Machine-learning estimates, not calculations

[ML-r2SCAN+rVV10] Immm RbO(001) covered by R-3m SrZrN2(10-14): work of separation W_sep = 0.3 J/m^2
[ML-r2SCAN+rVV10] Fm-3m ThN(100) on Pnma CaSnO3(010) (remark: this method failed a lab check: work of separation): work of separation W_sep = 3.4 J/m^2
[ML-r2SCAN+rVV10] Fm-3m ScS(100) covered by P3121 IrGe4(0001): work of separation W_sep = 1.5 J/m^2
[ML-r2SCAN+rVV10] La(111) on HfSiO4(100) (zircon structure) (remark: this method failed a lab check: a work of adhesion's change between two substrates): work of separation W_sep = 1.5 J/m^2
[ML-r2SCAN+rVV10] P63/mmc Zr(0001) covered by Immm V3B4(001): work of separation W_sep = 4.9 J/m^2
[ML-r2SCAN+rVV10] P63/mcm Hf5Al3N(10-10) on P63/mcm Zr5Si3(10-10): work of separation W_sep = 4.2 J/m^2
[ML-r2SCAN+rVV10] P-3m1 PdTe2(0001) covered by P4/mcc TaTe4(100): work of separation W_sep = 0.4 J/m^2
[ML-r2SCAN+rVV10] Fm-3m MgSe(100) covered by P63/mmc Ta3AlC2(0001) (remark: this method failed a lab check: work of separation): work of separation W_sep = 1.6 J/m^2
[ML-r2SCAN+rVV10] Pm-3m MgAu(100) covered by Fm-3m PtIn2(111): work of separation W_sep = 1.7 J/m^2
[ML-r2SCAN+rVV10] P21/m HfTe3(001) on Pnma SrHfO3(010) (remark: this method failed a lab check: work of separation): work of separation W_sep = 0.6 J/m^2
[ML-r2SCAN+rVV10] P6/mmm ThNi2(0001) covered by R-3m SrSn2As2(0001): work of separation W_sep = 2.3 J/m^2
[ML-r2SCAN+rVV10] P4/mmm CuAu(110) covered by Pm-3m Sc3InN(110): work of separation W_sep = 2.8 J/m^2
[ML-r2SCAN+rVV10] I4/m Nb4N5(001) on Immm V3B4(001): work of separation W_sep = 3 J/m^2
[ML-r2SCAN+rVV10] Fm-3m PbS(100) on Pnma GaO2H(100): work of separation W_sep = 0.3 J/m^2
[ML-r2SCAN+rVV10] P21/m V2O5(001) covered by P6/mmm YbSi2(11-21) (remark: this method failed a lab check: work of separation): work of separation W_sep = 2.2 J/m^2
[ML-r2SCAN+rVV10] Pm-3m TiRe(111) covered by Pm-3n Nb3Te(111): work of separation W_sep = 6.2 J/m^2